Formula; Functional; VBO (ZnAl2Te4 relative to CaPtO3) [eV]
CaPtO3(110) (Cmcm) covered by ZnAl2Te4(100) (I-4); ML-r2SCAN+rVV10 with HSE06 band edges; 0.5